Al0.6875Ga0.3125N/In0.25Al0.75N on AlN(0001) by ML-HSE06 + spin-orbit coupling (remark: this method failed a lab check) -> VBO (first layer relative to the second layer) -0.5 eV